Surrogate-model predictions

## indium phosphide, oxygen-sodium pair (O_P–Na_i)
ML-predicted HSE results
remark: shallow levels aren't counted
(2+/+) charge transition level above the VBM: 0.76 eV

## monoclinic ZrO2 [P21/c], Cu on Zr's site next to Ti on Zr's site
ML-estimated HSE results
binding energy Eb (> 0 is attractive) for Cu_Zr[+] + Ti_Zr[+] -> (Cu_Zr–Ti_Zr)[2+]: 0.25 eV

## HfO2 [Pca21], B on Hf's site next to interstitial Na
ML-HSE results
binding energy Eb (> 0 is attractive) for B_Hf[2−] + Na_i[+] -> (B_Hf–Na_i)[−]: 1.45 eV

## alpha-quartz SiO2 [P3221], P on Si's site next to interstitial K
ML-predicted HSE results
binding energy Eb (> 0 is attractive) for P_Si[+] + K_i[+] -> (P_Si–K_i)[2+]: -1.16 eV

## wurtzite GaN [P63mc], Ca on Ga's site next to Y on Ga's site
ML-estimated HSE results
remark: shallow levels aren't counted
(0/−) charge transition level above the VBM: 0.55 eV

## tetragonal rutile tin dioxide, boron-calcium pair (B_Sn–Ca_Sn)
surrogate HSE results
binding energy Eb (> 0 is attractive) for B_Sn[0] + Ca_Sn[0] -> (B_Sn–Ca_Sn)[0]: 1.69 eV

## 4H-silicon carbide, silicon-vacancy-assisted migration of silicon-site nitrogen, q = 0
ML-HSE results
migration barrier: 6.74 eV

## α-aluminum oxide [R-3c], silicon-tantalum pair (Si_Al–Ta_Al)
ML-estimated HSE results
remark: shallow levels aren't counted
(0/−) charge transition level above the VBM: 6.55 eV

## aluminum nitride, gallium-tellurium pair (Ga_Al–Te_N)
ML-predicted HSE results
remark: shallow levels aren't counted
(0/−) charge transition level above the VBM: 5.33 eV

## hafnon (hafnium silicate), scandium-vacancy pair (Sc_Si–V_Hf)
surrogate HSE results
remark: shallow levels aren't counted
(3−/4−) charge transition level above the VBM: 2.73 eV

## gallium arsenide, germanium-sodium pair (Ge_Ga–Na_Ga)
ML-predicted HSE results
remark: shallow levels aren't counted
(0/−) charge transition level above the VBM: 0.08 eV

## zinc oxide, iron-hydrogen pair (Fe_Zn–H_i)
ML-HSE results
binding energy Eb (> 0 is attractive) for EF at the CBM: 0.26 eV

## tetragonal STO [I4/mcm], fluorine-antimony pair (F_O–Sb_Sr)
ML-estimated HSE results
binding energy Eb (> 0 is attractive) for F_O[+] + Sb_Sr[3+] -> (F_O–Sb_Sr)[4+]: -0.05 eV

## rutile titanium dioxide, phosphorus-chlorine pair (P_O–Cl_i)
ML-estimated HSE results
binding energy Eb (> 0 is attractive) for P_O[5+] + Cl_i[+] -> (P_O–Cl_i)[6+]: 0.36 eV

## HZO [Pc], scandium-yttrium pair (Sc_Zr–Y_Zr), ordered arrangement of the alloy atoms
ML-predicted HSE results
binding energy Eb (> 0 is attractive) for Fermi level at the host's own trapped hole's level: 0.93 eV

## 2H-WSe2 [P63/mmc], Ta on W's site next to Ta on W's site
surrogate HSE results
binding energy Eb (> 0 is attractive) for EF at midgap: -0.56 eV

## bixbyite scandia, As_i diffusion, q = +5
ML-predicted HSE results
migration barrier: 2.22 eV

## α-quartz germania [P3121], carbon-scandium pair (C_O–Sc_Ge)
estimated HSE results
remark: shallow levels aren't counted
(3+/2+) charge transition level below the CBM: 3.6 eV

## cubic indium(III) oxide, aluminum-iodine pair (Al_In–I_O)
ML-estimated HSE results
binding energy Eb (> 0 is attractive) for Al_In[0] + I_O[+] -> (Al_In–I_O)[+]: 0.62 eV

## ZrSiO4 [I41/amd], Cu on Si's site next to Y on Zr's site
estimated HSE results
binding energy Eb (> 0 is attractive) for neutral defects: 0.75 eV

## h-boron nitride [P63/mmc], tin-sodium pair (Sn_B–Na_i)
ML-estimated HSE results
binding energy Eb (> 0 is attractive) for Sn_B[−] + Na_i[+] -> (Sn_B–Na_i)[0]: 2.09 eV

## diamond (carbon), tin-oxygen pair (Sn_C–O_i)
ML-estimated HSE results
remark: shallow levels aren't counted
(+/0) charge transition level above the VBM: 0.49 eV

## tungstenite (tungsten disulfide) [P63/mmc], titanium-iron pair (Ti_W–Fe_i)
surrogate HSE results
remark: shallow levels aren't counted
(0/−) charge transition level above the VBM: 1.14 eV

## ordered zincblende InGaAs2, Si_i diffusion, q = -2
ML-predicted r²SCAN results
migration barrier: 0.82 eV

## CdTe [F-43m], Mn migration by the vacancy mechanism, zinc-blende, on Cd's site, paired with a vacancy of Cd, charge -2
estimated r²SCAN results
migration barrier: 1.23 eV

## wurtzite beryllium oxide, indium-sodium pair (In_Be–Na_i)
ML-predicted HSE results
binding energy Eb (> 0 is attractive) for In_Be[−] + Na_i[0] -> (In_Be–Na_i)[−]: 1.91 eV

## β-gallium(III) oxide, Ag_i diffusion, q = +2
ML-estimated HSE results
migration barrier: 0.32 eV

## IGZO [P2/m], cadmium-strontium pair (Cd_Ga–Sr_Zn), ordered arrangement of the alloy atoms
ML-HSE results
binding energy Eb (> 0 is attractive) for Cd_Ga[−] + Sr_Zn[0] -> (Cd_Ga–Sr_Zn)[−]: 0.02 eV

## molybdenite (molybdenum disulphide) [P63/mmc], chlorine-oxygen pair (Cl_S–O_i)
surrogate HSE results
binding energy Eb (> 0 is attractive) for Cl_S[0] + O_i[0] -> (Cl_S–O_i)[0]: 0.15 eV

## ceria (CeO2) [Fm-3m], Al substituting for Ce neighboring Fe substituting for Ce
ML-HSE results
binding energy Eb (> 0 is attractive) for Al_Ce[−] + Fe_Ce[+] -> (Al_Ce–Fe_Ce)[0]: 0.52 eV

## CaF2 [Fm-3m], Al on Ca's site next to Ti on Ca's site
ML-HSE results
binding energy Eb (> 0 is attractive) for Al_Ca[−] + Ti_Ca[−] -> (Al_Ca–Ti_Ca)[2−]: 0.38 eV

## magnesium oxide, sodium-sulfur pair (Na_Mg–S_O)
ML-estimated HSE results
remark: shallow levels aren't counted
(3+/+) charge transition level above the VBM: 0.68 eV